Predictions of a model fitted to DFT for real and hypothetical materials (not simulated directly):

We ran ML-r²SCAN on LiMgNiSn (F-43m, no. 216) and found that its interband contribution to ε_2 at 2 eV is 3.83.
When Sr₃Y₃Ti₆Mn₅Ge₉Ru (P-1, no. 2) is calculated with ML-r²SCAN, the interband contribution to ε_2 at 2 eV is 17.8.